These calculated values have been blurred a little, so none is exact

compound, symmetry, case, functional, result
α-Al2O3, "R-3c, #167", yttrium-titanium pair (YAl–TiAl), approximate HSE06, "binding energy E_b (Ti_Al^{-1} + Y_Al^{0} + e⁻ ⇌ (Ti_Al–Y_Al)^{-2}, positive if bound) 0.35 eV"
monoclinic HfO2, P21/c, Sc on Hf's site next to a vacancy of O, approximate HSE06, "binding energy E_b (E_F = E_v + E_g/2, positive if bound) 0.96 eV"
hexagonal GaN, -, nitrogen-manganese pair (N_i–Mn_Ga), approximate HSE06, "binding energy E_b (Mn_Ga^{+1} + N_i^{+1} ⇌ (Mn_Ga–N_i)^{+2}, positive if bound) 0.25 eV"